# A fitted model's guesses for possibly hypothetical materials (not first-principles results)

ML-r2SCAN gives the (10-14) surface plane of Hf1 O3 Sn1 (#160) an ionization energy of 5.20 eV.

ML-r²SCAN+rVV10 predicts that the (100) surface plane of Be1 Cu2 Hf1 Mg1 Te5 (#14) has an ionization energy of 4.97 eV.